Surrogate-model predictions

{"compound": "cubic RbAu (110)/t-ZrO2 (100) interface", "method": "surrogate r2SCAN+rVV10", "work of separation [J/m²]": 0.72}
{"compound": "monoclinic Te2O5 (001)/rhombohedral RhF3 (01-12) interface", "method": "surrogate r2SCAN+rVV10", "work of separation [J/m²]": 2.03}
{"compound": "wurtzite-stannite Cu2HgSiSe4 (010)/cubic SnTe (111) interface", "method": "surrogate r2SCAN+rVV10", "work of separation [J/m²]": 0.32}
{"compound": "cubic TiC (100)/monoclinic ZrTe3 (001) interface", "method": "surrogate r2SCAN+rVV10", "work of separation [J/m²]": 0.59}
{"compound": "Fm-3m ThP(100) on P6/mmm NbB2(0001)", "method": "surrogate r2SCAN+rVV10", "work of separation [J/m²]": 3.08}
{"compound": "P213 FeSi(110) on I4/mmm Ba2ZnN2(110)", "method": "surrogate r2SCAN+rVV10", "work of separation [J/m²]": 1.92}
{"compound": "Na(110) on Pd2Si(10−11) (Fe2P structure)", "method": "surrogate r2SCAN+rVV10", "remark": "this method has passed no lab check, and failed one on pairs that react", "work of separation [J/m²]": 1.54}
{"compound": "CuZn(110) on NbB(010) (CrB structure)", "method": "surrogate r2SCAN+rVV10", "remark": "this method has passed no lab check, and failed one on pairs that react", "work of separation [J/m²]": 3.43}
{"compound": "cubic LaSb (100)/cubic TiIr3 (110) interface", "method": "surrogate r2SCAN+rVV10", "work of separation [J/m²]": 2.8}
{"compound": "cubic YPt3 (100)/hexagonal Co (0001) interface", "method": "surrogate r2SCAN+rVV10", "work of separation [J/m²]": 3.81}
{"compound": "monoclinic MoTe2 (001)/monoclinic ZrO2 (11-1) interface", "method": "surrogate r2SCAN+rVV10", "remark": "this method failed a lab check: work of separation", "work of separation [J/m²]": 0.46}
{"compound": "cubic YPd3 (110)/ReO3-type ScF3 (110) interface", "method": "surrogate r2SCAN+rVV10", "remark": "this method failed a lab check: work of separation", "work of separation [J/m²]": 1.46}
{"compound": "Pbam Ti9Se2(010) on R-3m B(01-12)", "method": "surrogate r2SCAN+rVV10", "remark": "this method failed a lab check: work of separation", "work of separation [J/m²]": 3.24}
{"compound": "tetragonal MoO2 (101)/cubic ZnSe (110) interface", "method": "surrogate r2SCAN+rVV10", "remark": "this method failed a lab check: work of separation", "work of separation [J/m²]": 0.76}
{"compound": "trigonal PtS2 (0001)/trigonal La2O3 (01-11) interface", "method": "surrogate r2SCAN+rVV10", "work of separation [J/m²]": 0.52}
{"compound": "scheelite-type CaZnF4 (001)/ferroelectric orthorhombic HfO2 (100) interface", "method": "surrogate r2SCAN+rVV10", "work of separation [J/m²]": 2.35}
{"compound": "tetragonal Ta3B2 (100)/TaN (10-10) [P-6m2] interface", "method": "surrogate r2SCAN+rVV10", "work of separation [J/m²]": 3.48}
{"compound": "Pnma CaZrO3(010) on Cmc21 SrBi2Ta2O9(100)", "method": "surrogate r2SCAN+rVV10", "work of separation [J/m²]": 1.84}
{"compound": "tetragonal SnO (001)/orthorhombic CaTiO3 (010) interface", "method": "surrogate r2SCAN+rVV10", "work of separation [J/m²]": 0.46}
{"compound": "cubic Laves phase YRh2 (110)/rhombohedral B6P (10-11) interface", "method": "surrogate r2SCAN+rVV10", "remark": "this method failed a lab check: work of separation", "work of separation [J/m²]": 4.45}
{"compound": "cubic ZrB12 (111)/face-centered cubic Rh (111) interface", "method": "surrogate r2SCAN+rVV10", "work of separation [J/m²]": 5.86}
{"compound": "hexagonal SrAg5 (10-10)/B32 LiGa (110) interface", "method": "surrogate r2SCAN+rVV10", "work of separation [J/m²]": 1.47}
{"compound": "NaCl-type ThP (100)/tetragonal WSi2 (001) interface", "method": "surrogate r2SCAN+rVV10", "work of separation [J/m²]": 1.98}
{"compound": "cubic Ir3Ge7 (110)/bct In (101) interface", "method": "surrogate r2SCAN+rVV10", "work of separation [J/m²]": 1.73}
{"compound": "orthorhombic perovskite BaPbO3 (001)/cubic MgRh2O4 (110) interface", "method": "surrogate r2SCAN+rVV10", "work of separation [J/m²]": 2.71}
{"compound": "cubic YP (100)/rhombohedral RbSmSe2 (10-14) interface", "method": "surrogate r2SCAN+rVV10", "remark": "this method failed a lab check: work of separation", "work of separation [J/m²]": 0.63}
{"compound": "tetragonal Zr5Te4 (110)/cubic ZnS (100) interface", "method": "surrogate r2SCAN+rVV10", "remark": "this method failed a lab check: work of separation", "work of separation [J/m²]": 0.83}
{"compound": "R-3 CaSnO3(0001) on P63/mmc BaNiO3(10-10)", "method": "surrogate r2SCAN+rVV10", "work of separation [J/m²]": 1.34}
{"compound": "CsCl-type HoMg (110)/CsCl-type TiTc (100) interface", "method": "surrogate r2SCAN+rVV10", "work of separation [J/m²]": 3.59}
{"compound": "hexagonal Ti (10-11)/cubic LaB6 (111) interface", "method": "surrogate r2SCAN+rVV10", "work of separation [J/m²]": 3.9}
{"compound": "hexagonal TaS2 (0001)/tetragonal Pt3Ge (101) interface", "method": "surrogate r2SCAN+rVV10", "work of separation [J/m²]": 1.7}
{"compound": "fcc Cu (110)/monoclinic Cu6Sn5 (001) interface", "method": "surrogate r2SCAN+rVV10", "work of separation [J/m²]": 2.71}